an ML model of the study of a defect (r2SCAN+rVV10, against HSE06's band edges) gives a H interstitial in In₅SnSb₃Te (P1, #1) (remark: further charges may be stable) a defect's formation energy in mid-gap, under the growth that favours it of 1.4 eV.

ML-r2SCAN predicts that Ti₅Fe₆Ga (Cmmm, #65) has a shear modulus of 115 GPa.

ML-r2SCAN+rVV10 gives amorphous Ta67Hf20Te13 oxide (remark: a learned potential made the glass) a density of 7.6 g/cm³.

ML-r2SCAN+rVV10 predicts that Cs₂GeS₃ (P4₂/mnm, #136) (at 300 kelvin) has an isotopically pure lattice thermal conductivity of 0.5 W/(m K).

ML-r2SCAN+rVV10 gives AgGaSnO2 (P-3) a bulk modulus of 71 GPa.

ML-r2SCAN with hybrid band edges gives amorphous Ta0.8Mg0.2O2.2 on monolayer WS2 (remark: a learned potential made the glass; this method failed a lab check) an electron barrier of 1.0 eV.

ML-HSE06 gives Co on N's site in GaN (P63mc) (remark: further charges may be stable) a transition level above valence band (0/-1) of 2.2 eV.

ML-r2SCAN predicts that Ba₂Rh₄AgSb₃ (P4̄m2, #115) has a plasma frequency of 3.2 eV.